Surrogate-model predictions for materials that may not exist (not simulated directly).

ML-r2SCAN+U gives Rb<sub>2</sub>Cu(PO<sub>4</sub>)<sub>2</sub>·6H<sub>2</sub>O (space group P2<sub>1</sub>/c, monoclinic) a predicted electronic band gap of 2.7 eV.

ML-r2SCAN meta-GGA predicts that Ca3Au3In (space group Pnma) has a predicted electronic band gap of 0.0 eV.